Machine-learning estimates, not calculations

crystal, functional, remark, work of separation [J/m²]
c-BN (100) with a lutetium monosulfide (100) overlayer, ML-estimated r2SCAN+rVV10, this method failed a lab check: work of separation, 3.38
Co2AlSi2 (01-11) with a Zr3O (10-11) overlayer, ML-estimated r2SCAN+rVV10, -, 3.22
boron arsenide (110) with a MgTe2O5 (001) overlayer, ML-estimated r2SCAN+rVV10, -, 0.31
cubic cadmium sulfide (111)B with a CaCd2Sb2 (0001) overlayer, ML-estimated r2SCAN+rVV10, -, 0.74
I4mm Pb2ZrTiO6(100) [perovskite (110)] on P4/nmm TmOI(001), ML-estimated r2SCAN+rVV10, -, 0.32
interface between iron (110) and cubic perovskite-structured SrVO3 (110), ML-estimated r2SCAN+rVV10, "this method has passed no lab check, and failed one on pairs that react", 1.81
Fm-3m NdSe(100) on P4/nmm ZrS(001), ML-estimated r2SCAN+rVV10, -, 0.91
HgIn (11-20) with a palladium silicide (11-21) overlayer, ML-estimated r2SCAN+rVV10, -, 1.77
indium phosphide (111)A with a copper (111) overlayer, ML-estimated r2SCAN+rVV10, this method failed a lab check: work of separation, 1.5
Pmc21 InGaN2(010) [wurtzite (10-10)] on R-3c Fe2O3(01-12), ML-estimated r2SCAN+rVV10, -, 1.42
Bi2TeO5 (100) with a LuRh2 (100) overlayer, ML-estimated r2SCAN+rVV10, this method failed a lab check: work of separation, 2.12
sodium sulfide (111) with an indium monoselenide (0001) (P-6m2) overlayer, ML-estimated r2SCAN+rVV10, -, 0.23
Nb3Au (100) with a HfIr3 (110) overlayer, ML-estimated r2SCAN+rVV10, -, 5.55
barium hexafluorostannate (11-20) with a V3B4 (001) overlayer, ML-estimated r2SCAN+rVV10, this method failed a lab check: work of separation, 1.74
Fd-3m YIr2(100) on Fm-3m LaSb(100), ML-estimated r2SCAN+rVV10, -, 2.09
strontium titanate (110) with a calcium zirconate (010) overlayer, ML-estimated r2SCAN+rVV10, -, 1.71
palladium monotelluride (10-11) with a nickel monosilicide (001) overlayer, ML-estimated r2SCAN+rVV10, -, 2.06
beryllium selenide (110) with a hexagonal lanthanum (0001) overlayer, ML-estimated r2SCAN+rVV10, this method failed a lab check: work of separation, 1.29
lithium nitride (10-10) with a ruthenium (10-11) overlayer, ML-estimated r2SCAN+rVV10, this method failed a lab check: work of separation, 1.97
I-4 Ti3Ge(101) on P6/mmm AlB2(0001), ML-estimated r2SCAN+rVV10, -, 4.69
P-4m2 AlInAs2(001) [zincblende (100)] on P4/nmm LaCuOS(001), ML-estimated r2SCAN+rVV10, -, 1.69
nickel antimonide (10-10) with a tungsten diphosphide (021) overlayer, ML-estimated r2SCAN+rVV10, -, 1.01
OsAl2 (001) with a Sm2O2Te (101) overlayer, ML-estimated r2SCAN+rVV10, -, 1.42
Im-3m Fe(110) on Pm-3m ErMg(111), ML-estimated r2SCAN+rVV10, -, 3.05